Task: estimate the ML-DFT (r2SCAN) result for La2Zn16In in R3m.
Answer: reflectance (λ = 550 nm) 68.7 %

Task: estimate the ML-r2SCAN+rVV10 result for La3SeS2 in Immm.
Answer: real part of the dielectric function at 633 nm -2.7

Task: estimate the ML-DFT (r2SCAN) result for SrY2Fe6P6 in I4/mmm.
Answer: phonon free energy F_ph(200 K) 25.8 meV per atom

Q: What does ML-DFT (r2SCAN) give for Zr9Sm4H in P63/mmc?
A: The imaginary part of the interband dielectric function at 1.5 eV is 31.1.

Q: What does ML-r2SCAN+rVV10 give for ZnC4N6 in Pnma?
A: The density-of-states mass m_d* for holes is 12.9 m_0.

Q: What does ML-DFT (r2SCAN) give for Mg2InNbN4 in Pmn21 (at 300 K)?
A: The percentage of the inverse lifetime of heat-carrying phonons due to four-phonon collisions is 2.51.

Task: estimate the ML-hybrid DFT (HSE06) result for Li4BPuN6 in P2_1/m.
Answer: estimated smallest direct gap 1.88 eV

Task: estimate the ML-r2SCAN+rVV10 result for ScIrCl6 in C2.
Answer: estimated smallest same-k valence-to-conduction gap with SOC 2.32 eV

Q: What does ML-DFT (r2SCAN) give for MgCo2Au in Amm2?
A: The E_coh is 3.65 eV/atom.

Task: estimate the ML-hybrid DFT (HSE06) result for Ga2Mo4O11 in P2_1/c.
Answer: net magnetic moment μ 0.000 μ_B/atom

Q: What does ML-DFT (r2SCAN) give for Ca2Zn3W3SeO13 in P-3m1?
A: The hole Fröhlich coupling constant is 6.6.

Task: estimate the ML-r2SCAN+rVV10 with HSE06 band edges result for Pmc21 ScAlN2(100) [wurtzite (11-20)] on Cmcm Ta3N5(110).
Answer: E_c(ScAlN2) - E_c(Ta3N5) 1.93 eV

Task: estimate the ML-DFT (r2SCAN) result for LaSiAs2P in P-1.
Answer: atomization energy per atom with SOC 4.37 eV/atom

Q: What does ML-r2SCAN+rVV10 give for LiSn3Se4 in I4/mmm?
A: The E_coh is 3.45 eV/atom.

Q: What does ML-DFT (r2SCAN) give for CuNiSn2 in R-3m?
A: The color coordinate L* is 83.2.

Task: estimate the ML-DFT (r2SCAN) result for Rb3Nb3O6(BO3)2 in P31m.
Answer: universal elastic anisotropy index 1.47

Task: estimate the ML-r2SCAN+U+rVV10 result for Cs2CuBeBr6 in P4/nmm (absolute temperature 300 K).
Answer: frequency at 50% cumulative lattice thermal conductivity 26.2 cm^-1

Q: What does ML-DFT (r2SCAN) give for Y2PbZrO in P4/mmm?
A: The spectral extent of optical hyperbolicity is 0.000 eV.

Task: estimate the ML-r2SCAN+rVV10 result for VS4 in C2/c.
Answer: splitting between the lowest CB and the next like-spin CB 0.06 eV

Q: What does ML-DFT (r2SCAN) give for TaW2N5 in P3?
A: The electronic density of states at the Fermi level N(E_F) is 0.107 per eV per atom.

Q: What does ML-DFT (r2SCAN) give for Th2V6Sb2S19O3 in P6_3/mcm?
A: The estimated E_g (with SOC) is 0.47 eV.

Task: estimate the ML-DFT (r2SCAN) result for BaSnO2 in P2_1/c.
Answer: estimated E_g (with SOC) 1.79 eV

Q: What does ML-DFT (r2SCAN) give for SrIn2Hg2Au11 in F-43m?
A: The N(E_F) with SOC is 0.315 per eV per atom.

Q: What does ML-DFT (r2SCAN) give for ScZr2Pd2 in P4/mbm?
A: The S-wave velocity V_S is 2.00 km s⁻¹.

Q: What does ML-r2SCAN shifted to the HSE06 gap give for Sc2Ga5RhO12 in P-1?
A: The ideal solar cell efficiency for a 0.5 μm thick absorber with direct absorption only is 0.1 %.

Task: estimate the ML-r2SCAN+rVV10 shifted to the HSE06 gap result for Ag6PaNbS8 in P-4m2.
Answer: optical anisotropy Δn in the long-wavelength limit 0.0082

Task: estimate the ML-DFT (r2SCAN) result for ErCuW2O8 in P-1.
Answer: ω_LO,max at Γ 955 cm^-1

Task: estimate the ML-DFT (r2SCAN) result for Cu2CdSiTeS3 in Cm.
Answer: largest thin-film piezoelectric coefficient e_31,f 0.284 C/m2

Task: estimate the ML-r2SCAN+rVV10 result for Pb(001) on MgF2(101) (rutile structure).
Answer: metal–substrate distance 2.89 angstrom

Q: What does ML-r2SCAN with HSE06 band edges give for Dy substituting for Al (DyAl) in BaSr2AlO4F in I4/mcm (growth conditions giving the lowest defect formation energy) (remark: further charges may be stable)?
A: The formation energy at the VBM for charge state 0 is 1.30 eV.

Q: What does ML-DFT (r2SCAN) give for SrNiGe in Pnma?
A: The imaginary part of the interband dielectric function at 0.5 eV is 49.

Q: What does ML-r2SCAN + SOC give for Cu2InAlSe4 in I-42m?
A: The r2SCAN-calculated gap including spin-orbit effects is 0.37 eV.